Compound & Symmetry & Theory & Cohesive energy [eV/atom] \\
\hline
hafnium iron aluminum silicide HfFe$_4$Al$_2$Si & R$\bar{3}$m, #166 & ML-r2SCAN & 4.8 \\
Ca$_2$CdFeCu$_2$As$_3$ & P3m1, #156 & ML-r2SCAN & 3.5 \\
intermetallic TaAu$_3$ & P4/nmm, #129 & ML-r2SCAN & 4.7 \\
Ca$_4$AsI$_5$ & C2/m, #12 & ML-r2SCAN+rVV10 & 3.7 \\